Neural-network predictions for materials that may not exist

- Al3Sc(111) bonded to Sc2O3(110): ML-r²SCAN+rVV10 (remark: this method failed a lab check) ideal work of separation 1.14 J m-2
- CuAu(101) on IrO2(100) (rutile structure): ML-r²SCAN+rVV10 (remark: this method failed a lab check) ideal work of separation 2.07 J m-2
- Ta(110) bonded to Ta3N5(110): ML-r²SCAN+rVV10 (remark: this method failed a lab check) ideal work of separation 3.03 J m-2
- CuZn(110) bonded to RhSi(110): ML-r²SCAN+rVV10 (remark: this method failed a lab check) ideal work of separation 2.66 J m-2
- V(110) on B-ended MgB2(0001) (aluminium diboride structure): ML-r²SCAN+rVV10 (remark: this method failed a lab check) ideal work of separation 6.57 J m-2
- Pt(001) bonded to ε-TaN-type TaN(11−20): ML-r²SCAN+rVV10 (remark: this method failed a lab check) ideal work of separation 2.90 J m-2
- Au(001) bonded to SrMoO4(112): ML-r²SCAN+rVV10 (remark: this method failed a lab check) ideal work of separation 0.57 J m-2
- Re(0001) on VN(110) (rock salt structure): ML-r²SCAN+rVV10 (remark: this method failed a lab check) ideal work of separation 4.35 J m-2
- CuAu(101) bonded to Pt2Si(100): ML-r²SCAN+rVV10 (remark: this method failed a lab check) ideal work of separation 2.72 J m-2
- CuAu(101) on TaN-ended TaN(11−21) (ε-TaN structure): ML-r²SCAN+rVV10 (remark: this method failed a lab check) ideal work of separation 2.49 J m-2
- Sn(100) bonded to BaO-ended BaSnO3(001): ML-r²SCAN+rVV10 (remark: this method failed a lab check) ideal work of separation 0.60 J m-2
- Ni(001) bonded to diamond-type C(001): ML-r²SCAN+rVV10 (remark: this method failed a lab check) ideal work of separation 4.15 J m-2
- Al3Sc(111) bonded to Pt-ended PtCoO2(0001): ML-r²SCAN+rVV10 (remark: this method failed a lab check) ideal work of separation 5.70 J m-2
- Zn(0001) bonded to IrO2(100): ML-r²SCAN+rVV10 (remark: this method failed a lab check) ideal work of separation 2.17 J m-2
- La(111) on RhSi(001) (FeSi structure): ML-r²SCAN+rVV10 (remark: this method failed a lab check) ideal work of separation 3.19 J m-2
- Pt3Sn(111) bonded to C-ended WC(0001): ML-r²SCAN+rVV10 (remark: this method failed a lab check) ideal work of separation 3.85 J m-2